Machine-learning estimates, not calculations

formula, space group, case, functional, remark, result
BN, F-43m, O on N's site next to Se on N's site, ML-predicted hybrid DFT (HSE06), -, association energy (energy released on pairing) for O_N^-1 + Se_N^+1 -> (O_N-Se_N)^0 1.72 eV
Y2O3, Ia-3, "Mg migration by the interstitial mechanism, bixbyite, charge 0", ML-predicted DFT (r2SCAN), -, migration barrier 1.16 eV
monoclinic ZrO2, P21/c, Sr on Zr's site next to a vacancy of Zr, estimated hybrid DFT (HSE06), -, association energy (energy released on pairing) for Sr_Zr^-2 + Vac_Zr^-4 -> (Sr_Zr-Vac_Zr)^-6 -0.84 eV
wurtzite GaN, P63mc, vacancy of Ga next to a vacancy of Ga, ML-estimated hybrid DFT (HSE06), -, association energy (energy released on pairing) for Vac_Ga^-1 + Vac_Ga^-1 -> (Vac_Ga-Vac_Ga)^-2 0.76 eV
HZO, Pc, "Be–P defect pair (Be_Zr–P_O), an ordered alloy", ML-estimated hybrid DFT (HSE06), shallow levels aren't counted, E(+5/+3) - E_VBM 1.56 eV
monoclinic hafnium oxide, -, La–P defect pair (La_Hf–P_Hf), surrogate hybrid DFT (HSE06), -, association energy (energy released on pairing) for La_Hf^-1 + P_Hf^+1 -> (La_Hf-P_Hf)^0 0.92 eV
bixbyite indium oxide, -, F–Mn defect pair (F_i–Mn_i), ML-estimated hybrid DFT (HSE06), -, association energy (energy released on pairing) for F_i^0 + Mn_i^+3 -> (F_i-Mn_i)^+3 1.07 eV
α-quartz GeO2, P3121, Ca on Ge's site next to La on Ge's site, surrogate hybrid DFT (HSE06), shallow levels aren't counted, E(-1/-2) - E_VBM 3.44 eV